Within ML-r²SCAN+rVV10, BaMgSe2 (space group P4/nmm, No. 129) is found to have a CBM effective mass of 0.40 mₑ.
Within ML-r²SCAN+U, CuCd2O3 (space group C2/c, No. 15) is found to have a CBM effective mass of 0.39 mₑ.
Within ML-r²SCAN+rVV10, without spin-orbit coupling, over all directions, Cr2SnSeO8 (space group Cmmm, No. 65) is found to have a CBM effective mass of 0.69 mₑ.
Within ML-r2SCAN, Gd(OH)S (space group Pnma, No. 62) is found to have a CBM effective mass of 3.3 mₑ.
C20H44Hf2N4 (space group P-1, No. 2) was studied in ML-r²SCAN+rVV10, where its CBM effective mass equals 7.9 mₑ.
Within ML-r²SCAN+rVV10, V(SO4)Cl3 (space group Pbcn) is found to have a CBM effective mass of 6.0 mₑ.
Rb3ScAs2O8 (space group P-3m1, No. 164) was studied in ML-r2SCAN, where its CBM effective mass equals 0.63 mₑ.
Within ML-r2SCAN, NaAgAs2F12 (space group Ia-3) is found to have a CBM effective mass of 0.72 mₑ.
CoSn2Ca3(PO4)6 (space group Imm2, No. 44) was studied in ML-r²SCAN+U, where its CBM effective mass equals 29 mₑ.
InBr2·2H2O (space group C2/m) was studied in ML-r²SCAN+U+rVV10, where its CBM effective mass equals 0.43 mₑ.
CuZn2AlS4 (space group Pmn21) was studied in ML-HSE06 with spin-orbit coupling where it matters, over all directions, where its CBM effective mass equals 0.243 mₑ.
Within ML-r²SCAN+U, Ba4Li2Pu3W2O18 (space group P-4m2, No. 115) is found to have a CBM effective mass of 7.8 mₑ.
Within ML-r2SCAN, Ba2Bi2O7 (space group Imma, No. 74) is found to have a CBM effective mass of 0.30 mₑ.
trifluorobromomethane (space group Cmc2_1, No. 36) was studied in ML-r²SCAN+rVV10, where its CBM effective mass equals 2.62 mₑ.
Within ML-r2SCAN, Ir2Cd3H12 (space group P1) is found to have a CBM effective mass of 0.75 mₑ.
Within ML-r2SCAN, TlInMo2O8 (space group Pnma) is found to have a CBM effective mass of 3.8 mₑ.
Within ML-r²SCAN+rVV10, Cs2HgSnSe4 (space group I-42m, No. 121) is found to have a CBM effective mass of 0.41 mₑ.
dithallium triselenide (space group R3, No. 146) was studied in ML-r²SCAN+rVV10, where its CBM effective mass equals 0.39 mₑ.
K3Sr2NpSe6 (space group C2/m, No. 12) was studied in ML-r²SCAN+rVV10, where its CBM effective mass equals 4.6 mₑ.
Ag2MgGeO4 (space group Pc, No. 7) (carriers: electrons) was studied in ML-HSE06 with spin-orbit coupling where it matters, where its CBM effective mass equals 0.34 mₑ.
Within ML-r²SCAN+rVV10, TlLaP2Se6 (space group P2_1/c, No. 14) is found to have a CBM effective mass of 1.91 mₑ.
AgPO2 (space group C2, No. 5) was studied in ML-r²SCAN+rVV10, where its CBM effective mass equals 1.24 mₑ.
Within ML-r²SCAN+rVV10, Bi2Ge3S8 (space group C2/m, No. 12) is found to have a CBM effective mass of 0.42 mₑ.
Ge22H18Cl2N2Pd (space group P-1, No. 2) was studied in ML-r²SCAN+rVV10, where its CBM effective mass equals 1.16 mₑ.
Within ML-r²SCAN+rVV10, CuPd2F6 (space group C2/m, No. 12) is found to have a CBM effective mass of 6.0 mₑ.
Within ML-r²SCAN+rVV10, CaPbSe2 (space group Pmn2_1, No. 31) is found to have a CBM effective mass of 0.29 mₑ.
Ca2GaSbO6 (space group Pbam) was studied in ML-r2SCAN, where its CBM effective mass equals 0.39 mₑ.
KNaB2H8 (space group R-3, No. 148) was studied in ML-r2SCAN, where its CBM effective mass equals 0.71 mₑ.
Mg3Zn8Al6GeSnN16 (space group P3m1, No. 156) was studied in ML-HSE06 with spin-orbit coupling where it matters, over all directions, where its CBM effective mass equals 0.261 mₑ.
Sr2TeS (space group P6_3/mmc, No. 194) was studied in ML-r²SCAN+rVV10, where its CBM effective mass equals 0.44 mₑ.
Within ML-r²SCAN+rVV10, C12H30N2O7 (space group R3, No. 146) is found to have a CBM effective mass of 3.1 mₑ.
KNaLi2Al2Ga2Cl16 (space group R-3, No. 148) was studied in ML-r²SCAN+rVV10, where its CBM effective mass equals 0.79 mₑ.